# Values estimated by a neural network for real and hypothetical materials (not simulated directly)

ML-r2SCAN run on Fe2Ru4HgAl intermetallic [P4/mmm, no. 123] finished: largest spin magnetic moment in an atom-centered sphere = 3.15 μ_B
ML-r2SCAN+rVV10 run on hexagonal Ti2AlC (0001) on orthorhombic Ba2ZnAs2 (010) finished: interface dipole = 2.82 eV
ML-r2SCAN run on Ta4SiPd [P4/mcc, no. 124] finished: Young modulus = 274 GPa
ML-r2SCAN run on La2Ni3AlSi4 [P-4m2] finished: cohesive energy per atom with spin-orbit coupling (SOC) = 5.12 eV/atom
ML-r2SCAN run on Co8NiSi4B2 [I-42m] finished: interconnect figure of merit ρλ = 20.3 ×10⁻¹⁶ Ω m²
ML-PBEsol+U run on calcium lanthanum lead oxide CaLa2PbO6 [P21/c, no. 14] finished: highest longitudinal-optic (LO) polar mode frequency = 574 cm^-1
ML-r2SCAN run on Pd4Ag3Mg intermetallic [I4/mmm, no. 139] finished: C66 = 30.2 GPa
ML-r2SCAN shifted to the HSE06 gap run on sodium silver bromide NaAgBr2 [R-3m, no. 166] finished: birefringence Δn at long wavelengths = 0.0098
ML-r2SCAN+rVV10 shifted to the HSE06 gap run on YPS4 [P21/c] finished: ideal PCE at 0.5 μm absorber thickness (direct transitions only) = 1.5 %
ML-r2SCAN run on copper magnesium tin telluride Cu2MgSnTe4 [I-4, no. 82], temp. 300 K finished: off-diagonal contribution to lattice thermal conductivity in percent = 1.4
ML-r2SCAN run on Ag3InHfO5 [P2/c] finished: C44 = 5.7 GPa
ML-r2SCAN shifted to the HSE06 gap run on rubidium lithium hafnium fluoride RbLiHfF6 [P-31c, no. 163] finished: birefringence Δn at long wavelengths = 0.0063